ML estimates for possibly hypothetical materials (not simulated directly):

With ML-r2SCAN+rVV10, we obtain for amorphous Hf59Zr21Al13Ba7 oxynitride with 28% N (remark: a learned potential made the glass) a formation energy E_f of -3.0 eV/atom. With ML-r²SCAN, we obtain for CoSi2AsPd (P-3m1, #164) a free-carrier plasma frequency of 4.9 eV. Calculations on LuTmBr6 (C2, #5) with ML-r²SCAN (remark: 4f levels left out) yield a predicted electronic band gap of 4.4 eV. Calculations on a (103) slab of Nb2HfSbTe6 (I4/mmm, #139) with ML-r2SCAN+rVV10 yield a surface energy σ of 0.7 J/m^2. With ML-r2SCAN+rVV10 with HSE06 band edges, we obtain for a V_Si center in K8SiGe3Se12 (Pm-3n, #223) (in the growth that favours it most) (remark: further charges may be stable) a defect formation enthalpy with the Fermi energy at midgap of 1.6 eV. Calculations on R-3 La4Ti3O12 (10-14) grown on Pm-3m SrTiO3 (100) with ML-r2SCAN+rVV10 (remark: this method failed a lab check) yield a work per unit area to separate the interface into two free surfaces of 1.7 J/m^2. Calculations on the Pb (001)–Ta-terminated CuAl2-type Ta2B (001) interface with ML-r2SCAN+rVV10 (remark: this method failed a lab check) yield a reversible work per unit area to separate the interface into two free surfaces of 2.5 J/m^2. With ML-r2SCAN+rVV10, we obtain for amorphous tellurium bismuth oxide (Te0.51Bi0.49O1.755) (remark: a learned potential made the glass) a material density of 7.1 g cm⁻³.